# Surrogate-model predictions for known or invented materials

[ML-r2SCAN] monoclinic Al4 Br1 Cu4 La3 (space group P21/m): transverse sound velocity = 2.38 km/s
[ML-r²SCAN+rVV10] triclinic Ba22 H20 N2 O18 Te2 (space group P-1): density of states effective mass of holes = 6.9 m_0
[ML-r²SCAN+rVV10 and r²SCAN] monoclinic Ce1 Na2 Pb1 Se4 (space group P2/m): second-order elastic constant C13 = 26 GPa
[ML-r2SCAN] orthorhombic Co3 Mg4 Pt1 Si16 (space group Imm2): average interband dielectric loss factor ε″ over the 800–2500 nm band = 27.0
[ML-r2SCAN] tetragonal B1 V4 (space group P4/mcc): density ρ = 5.96 g/cm³
[ML-r2SCAN] tetragonal Ag2 Au5 Zn1 (space group P4/mmm): reflectivity (450 nm) = 51.3 %
[ML-r²SCAN+rVV10] C10H8CaO6 (space group C2/c): vibrational free energy at 50 K = 188.4 meV atom⁻¹
[ML-r2SCAN] Ca3In4O9 (space group R32): refraction index = 1.96
[ML-r2SCAN] tetragonal Al2 Ga22 Mn5 W7 (space group P4/mmm): elastic modulus (E) = 197 GPa
[ML-r2SCAN] rhombohedral Ca3 O6 Te1 (space group R-3): second-order elastic constant C13 = 77 GPa
[ML-r2SCAN] monoclinic Ga24 Pt9 Ru3 Sb8 (space group Cm): L* (CIELAB colour) = 77.3
[ML-r2SCAN] tetragonal Al7 La6 Mn2 Si5 Zr1 (space group P4/mmm): Im ε_inter at ħω = 1 eV = 32.0
[ML-r²SCAN, against HSE06's band edges] monoclinic Mg2 S3 Zn1 (space group Cc), antimony incorporated on the sulfur sublattice (Sb(S)): depth ΔE of the deepest defect level from the closer of Ec and Ev = 1.84 eV
[ML-HSE06] Ba3WO5Cl2 (space group Cmcm): predicted SOC-corrected minimum direct gap = 5.12 eV
[ML-r2SCAN] Y3NiGaS7 (space group P1): ν = 0.272
[ML-r²SCAN+U] cubic Be3 Ge3 Mn4 O12 S1 (space group P-43n): magnetization M = 0.000 μB per atom